Machine-learning estimates, not calculations

At the estimated r²SCAN+rVV10 level, cubic GaSb(110)/tetragonal CdGeAs2(101) shows a work per unit area to separate the interface into two free surfaces of 0.69 J m-2.
At the estimated r²SCAN+rVV10 level, cubic Nb(110)/cubic InP(111)B (remark: this method failed a lab check: work of separation) shows a work per unit area to separate the interface into two free surfaces of 3.44 J m-2.
According to estimated r²SCAN+rVV10, trigonal CdAs2O6(10-10)/cubic BaTe(100) has a work per unit area to separate the interface into two free surfaces of 0.94 J m-2.
According to estimated r²SCAN+rVV10, tetragonal IrO2(100)/tetragonal Cs2HgO2(101) (remark: this method failed a lab check: work of separation) has a work per unit area to separate the interface into two free surfaces of 0.58 J m-2.
At the estimated r²SCAN+rVV10 level, Im-3m Li(100) on Pm-3n Nb3Ge(110) shows a work per unit area to separate the interface into two free surfaces of 2.06 J m-2.
At the estimated r²SCAN+rVV10 level, TiSi2(010) (Cmcm)/rhombohedral Sb2Te2Se(0001) (remark: this method failed a lab check: work of separation) shows a work per unit area to separate the interface into two free surfaces of 1.19 J m-2.
At the estimated r²SCAN+rVV10 level, Fd-3m PrPt2(111) on Pa-3 PdSb2(111) shows a work per unit area to separate the interface into two free surfaces of 2.79 J m-2.
At the estimated r²SCAN+rVV10 level, hexagonal Y5Ge3(0001)/orthorhombic PtGe2(110) shows a work per unit area to separate the interface into two free surfaces of 2.7 J m-2.
At the estimated r²SCAN+rVV10 level, tetragonal PaAs2(001)/orthorhombic Cr3C2(001) shows a work per unit area to separate the interface into two free surfaces of 3.19 J m-2.
According to estimated r²SCAN+rVV10, cubic Rh(111)/cubic ZnSe(111)A (remark: this method failed a lab check: work of separation) has a work per unit area to separate the interface into two free surfaces of 1.56 J m-2.
According to estimated r²SCAN+rVV10, Fm-3m YSe(100) on P42/m La2Pd2O5(100) (remark: this method failed a lab check: work of separation) has a work per unit area to separate the interface into two free surfaces of 1.33 J m-2.
At the estimated r²SCAN+rVV10 level, tetragonal Y2BiO2(103)/tetragonal CaO2(001) (remark: this method failed a lab check: work of separation) shows a work per unit area to separate the interface into two free surfaces of 1.58 J m-2.
According to estimated r²SCAN+rVV10, V(110) on a fluorite-type CdF2(110) substrate (remark: this method failed a lab check: a work of adhesion's change between two substrates) has a reversible work per unit area to separate the interface into two free surfaces of 2.8 J m-2.
According to estimated r²SCAN+rVV10, tetragonal In(110)/TiSi2(021) (Cmcm) has a work per unit area to separate the interface into two free surfaces of 1.37 J m-2.
According to estimated r²SCAN+rVV10, cubic V(111)/cubic Th(111) has a work per unit area to separate the interface into two free surfaces of 3.24 J m-2.
According to estimated r²SCAN+rVV10, trigonal CaMg2As2(0001)/monoclinic As2S3(010) has a work per unit area to separate the interface into two free surfaces of 0.46 J m-2.
At the estimated r²SCAN+rVV10 level, Pm-3m VTc(111) on Im-3m V(110) shows a work per unit area to separate the interface into two free surfaces of 5.17 J m-2.
At the estimated r²SCAN+rVV10 level, cubic Ag(111)/trigonal SrMg2Sb2(0001) (remark: this method failed a lab check: work of separation) shows a work per unit area to separate the interface into two free surfaces of 1.12 J m-2.
According to estimated r²SCAN+rVV10, Au(001) on a zircon-type YVO4(110) substrate (remark: this method failed a lab check: a work of adhesion's change between two substrates) has a reversible work per unit area to separate the interface into two free surfaces of 0.57 J m-2.
According to estimated r²SCAN+rVV10, cubic MgAu(110)/hexagonal Mg(0001) has a work per unit area to separate the interface into two free surfaces of 1.63 J m-2.
At the estimated r²SCAN+rVV10 level, rhombohedral LaCuO3(10-14)/tetragonal MoO2(101) shows a work per unit area to separate the interface into two free surfaces of 3.08 J m-2.
At the estimated r²SCAN+rVV10 level, cubic PrMg(110)/tetragonal CoSn2(100) shows a work per unit area to separate the interface into two free surfaces of 2.06 J m-2.
According to estimated r²SCAN+rVV10, Fm-3m Rh2P(110) on Im-3m K(110) has a work per unit area to separate the interface into two free surfaces of 1.23 J m-2.
According to estimated r²SCAN+rVV10, cubic HfN(100)/cubic HoMg(100) has a work per unit area to separate the interface into two free surfaces of 2.04 J m-2.